Q: What does ML-r2SCAN give for Ge6IrO2 in No. 15?
A: The cohesive energy per atom is 4.50 eV atom⁻¹.